Machine-learning estimates for possibly hypothetical materials (not simulated directly)

Calculations on amorphous Si23.8Al5.9Mg5.1B4.3O46.9N14 with ML-r²SCAN+rVV10 (remark: a learned potential made the glass) yield a Young's modulus E of 107 GPa. Calculations on V_Ge (q = 0) in TbFe4Ge2 [Pnnm, no. 58] (germanium-rich environment) with ML-r²SCAN yield a defect formation energy of 2.7 eV.